Surrogate-model predictions

Compound & System & Method & Kinetic barrier to long-range diffusion [eV] \\
\hline
AlN & C on N moving with a neighbouring V_N, q = -2, wurtzite & estimated r2SCAN & 4.72 \\